| Formula | Space group | System | Functional | Remark | (+1/0) level relative to the valence band maximum [eV] |
|---|---|---|---|---|---|
| BeCSbP | Cc | Cl on C's site | ML-HSE06 | further charges may be stable | 1.14 |
| Si2SeS3 | Cm | Nb on Si's site | ML-HSE06 | further charges may be stable | 1.04 |
| cubic barium selenide | Fm-3m | Sm(Ba) | ML-r2SCAN+rVV10 with HSE06 band edges | further charges may be stable; 4f levels left out | 2.78 |
| CdAl4P4Se | Cm | P on Al's site | ML-HSE06 | further charges may be stable | 1.48 |
| tetragonal Mg2CdZnSe4 | I-42m | Al(Mg) | ML-HSE06 | further charges may be stable | 2.71 |
| triclinic AgZnAlSe3 | P1 | Al(Zn) | ML-r2SCAN+rVV10 with HSE06 band edges | further charges may be stable | 2.24 |
| monoclinic AgScO2 | C2 | F(O) | ML-r2SCAN with HSE06 band edges | further charges may be stable | 2.69 |
| monoclinic UCs₂Te₄ | C2/c | Te on the U site | ML-HSE06 | further charges may be stable | 0.29 |
| tetragonal MgCaCd2Se4 | I-42m | In(Cd) | ML-r2SCAN+rVV10 with HSE06 band edges | further charges may be stable | 2.46 |
| cubic Ba2ScTaO6 | Fm-3m | Cl(O) | ML-DD-RSH-CAM | further charges may be stable | 5.37 |
| cubic BaNd2O4 | Fd-3m | V(O) | ML-HSE06 | further charges may be stable; 4f levels left out | 3.92 |
| monoclinic cadmium metavanadate | C2/m | Cu(i) | ML-DD-RSH-CAM | further charges may be stable | 3.07 |
| orthorhombic magnesium telluromolybdate | P21212 | H(i) | ML-r2SCAN+rVV10 with HSE06 band edges | further charges may be stable | 3.00 |
| PdCl4 | Fdd2 | interstitial Pd | ML-HSE06 | further charges may be stable | 1.14 |
| anti-Ruddlesden–Popper Ca4Bi2O | - | La(Ca) | ML-r2SCAN+rVV10 with HSE06 band edges | further charges may be stable | 1.39 |
| Te4S9 | R-3 | Cl on S's site | ML-DD-RSH-CAM | further charges may be stable | 1.00 |